# Output of a DFT surrogate

CdZn$_{2}$Se$_{3}$ (space group Cc) was studied in ML-r2SCAN+rVV10, where its κ$_{L}$,min equals 0.546 W/m·K.
NiYb$_{2}$Ba$_{2}$F$_{12}$ (space group I4mm) was studied in ML-r2SCAN+U, where its κ$_{L}$,min equals 0.85 W/m·K.
scandium antimonide (space group Fm$\bar{3}$m) was studied in ML-r2SCAN+rVV10 (remark: probably metallic, and in good metals electrons carry most of the heat), where its κ$_{L}$,min equals 0.672 W/m·K.
Within ML-DFT (r2SCAN), CaSc$_{3}$N (space group C2/m) (remark: probably metallic, and in good metals electrons carry most of the heat) is found to have a κ$_{L}$,min of 0.86 W/m·K.